Surrogate-model predictions

bixbyite Y2O3, W_Y–V_Y complex in the -2 charge state
functional: estimated HSE06
long-range migration barrier: 3.2 eV

2H-AlN, 1NN complex of the Zr-on-Al substitution with Zn occupying one Al site
functional: ML-HSE06
energy lowering upon pairing, Zn_Al(0) + Zr_Al(+1) → Zn_Al–Zr_Al(+1): 0.16 eV

rutile TiO2, silicon in place of one titanium atom next to a V_Ti vacancy
functional: surrogate HSE06
remark: shallow levels aren't counted
thermodynamic 0/-4 level above the valence band: 1.06 eV

monoclinic HfO2 (space group P21/c), strontium atom occupying a hafnium site paired with a chromium interstitial
functional: estimated HSE06
complex binding energy, Sr_Hf(0) + Cr_i(+3) → Sr_Hf–Cr_i(+3): 1.17 eV

HfZrO4 (space group Pc), substitutional lithium on the zirconium sublattice paired with an extra, interstitial iron atom, an ordered alloy
functional: ML-predicted HSE06
remark: shallow levels aren't counted
+3/+1 level, VBM-referenced: 0.84 eV

Co (space group P63/mmc), lithium migration by the vacancy mechanism, hcp, on Co's site, paired with a vacancy of Co
functional: estimated r2SCAN
migration energy: 0.85 eV

rhombohedral LaAlO3, nearest-neighbour configuration of Ga on the La sublattice and Ga at a site normally held by La
functional: ML-estimated HSE06
binding energy (positive if they attract) (Fermi level at the valence band's top): 0.3 eV

CuAu-I ordered InGaAs2 (space group P-4m2), Fe_Ga substitutional defect with the Sr_In substitutional defect as its nearest neighbour, an ordered alloy
functional: ML-predicted HSE06
binding energy evaluated at the valence band's top: 0.19 eV

A-type La2O3, nitrogen on the oxygen site next to titanium substituting for lanthanum
functional: ML-estimated HSE06
binding energy of the pair in charge state +2: 0.72 eV

germanium, Ga_Ge-Zn_Ge complex
functional: ML-estimated HSE06
binding energy (positive if they attract) (Fermi level at the valence band's top): -0.11 eV

bixbyite In2O3, P occupying one In site adjacent to Hf at a site normally held by In
functional: ML-HSE06
binding energy of the complex formed via Hf_In(+1) + P_In(0) → Hf_In–P_In(+1): 0.37 eV

h-BN (space group P63/mmc), Se_N-Mn_i complex
functional: ML-HSE06
binding energy when E_F lies at mid-gap: -0.61 eV

4H-SiC, Al on Si's site next to interstitial Li
functional: surrogate HSE06
complex binding energy, Al_Si(-1) + Li_i(+1) → Al_Si–Li_i(0): 0.76 eV

β-Si3N4, one H atom in an interstitial position directly beside the Sn_Si substitutional defect
functional: estimated HSE06
remark: shallow levels aren't counted
E(+1/-1) − E_VBM: 2.87 eV

α-quartz SiO2, P atom occupying a Si site next to an extra, interstitial C atom
functional: ML-predicted HSE06
complex binding energy, P_Si(+1) + C_i(+2) → P_Si–C_i(+3): -1.95 eV

bulk 2H-WS2, nearest-neighbor pair of a vacancy on the S site and Ti replacing a W atom
functional: ML-predicted HSE06
remark: shallow levels aren't counted
location of ε(0/-1) above the valence band edge: 0.18 eV

α-Al2O3 (space group R-3c), substitutional Ta on the Al site paired with the V_Al defect at nearest-neighbour distance
functional: estimated HSE06
remark: shallow levels aren't counted
(-1/-2) level measured from the valence band maximum: 6.01 eV

HfSiO4 (space group I41/amd), Ge substituting for Si paired with Sn on the Hf site
functional: surrogate HSE06
neutral binding energy: 0.07 eV

monoclinic Ga2O3, complex of one Zn atom in place of a host Ga atom and the Ge-on-Ga substitution at nearest-neighbour separation
functional: ML-predicted HSE06
remark: shallow levels aren't counted
transition level for +1/0 relative to the VBM: 0.61 eV

zinc-blende CdTe, vacancy-mediated Si_Cd (V_Cd partner) with charge -2
functional: ML-predicted r2SCAN
migration barrier: 1.64 eV

Si2N2O, 0 state of C substituting N and migrating via a N vacancy, orthorhombic
functional: ML-estimated HSE06
diffusion barrier: 4.62 eV

ZnTe (space group F-43m), substitutional S on the Te site as a nearest neighbour of In occupying one Zn site
functional: ML-estimated HSE06
neutral binding energy: 0.16 eV

silicon, In occupying one Si site in the first coordination shell of Zr on the Si sublattice
functional: ML-HSE06
remark: shallow levels aren't counted
energy of the 0/-1 transition above the valence band top: 0.52 eV

garnet Y3Al5O12, 0 state of Ge on interstitial sites
functional: ML-estimated r2SCAN
migration energy: 0.68 eV

wurtzite GaN, In_Ga-Mo_Ga pair
functional: surrogate HSE06
binding energy at E_F = the valence band's top: -0.04 eV

zinc-blende GaAs, Ga-site Fe with an adjacent Ga vacancy with charge -3
functional: estimated r2SCAN
migration energy: 1.97 eV

SiGe, ordered as zinc blende (the real alloy is random), tin replacing a germanium atom beside nickel in place of one germanium atom
functional: ML-HSE06
stabilization energy of the pair in Ni_Ge(0) + Sn_Ge(0) → Ni_Ge–Sn_Ge(0): 0.15 eV

rock-salt MgO, nearest-neighbor pair of K on the Mg site and Cl substituting for O
functional: surrogate HSE06
binding energy with pair and constituents neutral: 6.54 eV

zinc-blende ZnS, Cl_S-Na_Zn pair
functional: ML-estimated HSE06
binding energy for all-neutral constituents: 4.24 eV

SrTiO3 (space group I4/mcm), interstitial As in the -1 charge state, tetragonal
functional: ML-predicted r2SCAN
migration barrier: 1.07 eV

GaSb (space group F-43m), interstitial C with charge -2, zinc-blende
functional: estimated r2SCAN
migration energy: 0.88 eV

zircon, ZrSiO4, Cu_Zr substitutional defect with Ni substituting for Zr as its nearest neighbour
functional: ML-HSE06
remark: shallow levels aren't counted
energy of the -2/-3 transition below the conduction band bottom: 4.14 eV